Rough figures, taken from calculations and perturbed at random.

For the segregation energy at the deepest site of the Ru(Pd) alloy at 500 K, approximate r2SCAN yields about -0.74 eV.
We consider the Cu(Mn) alloy at 900 K, for which the approximate r2SCAN segregation energy at the deepest site is -0.33 eV.
The segregation energy at the deepest site that approximate r2SCAN assigns to the Pt(Sb) alloy at 900 K is about -1.01 eV.
Here the segregation energy at the deepest site for the Cu(Te) alloy at 800 K is given by approximate r2SCAN as about -1.00 eV.
Approximate r2SCAN | the Au(Cl) alloy at 400 K | segregation energy at the deepest site | about -0.57 eV
The approximate r2SCAN number for the segregation energy at the deepest site of the Ir(C) alloy at 900 K is -1.74 eV.
At the approximate r2SCAN level, the segregation energy at the deepest site for the W(Al) alloy at 400 K is -0.85 eV.
Approximate r2SCAN puts the segregation energy at the deepest site for the Ru(Ti) alloy at 650 K at about -0.62 eV.
In this work, the segregation energy at the deepest site for the Al(Hg) alloy at 500 K at the approximate r2SCAN level is -0.71 eV.
This section concerns the Ta(B) alloy at 550 K, whose segregation energy at the deepest site in approximate r2SCAN is about -2.8 eV.
With approximate r2SCAN, the segregation energy at the deepest site for the Mo(Y) alloy at 550 K is about -2.1 eV.
Using approximate r2SCAN, we find that the segregation energy at the deepest site for the Ta(Br) alloy at 650 K is -2.43 eV.
For Cl in W at 600 K, the segregation energy at the deepest site at the approximate r2SCAN level of theory is about -3.11 eV.
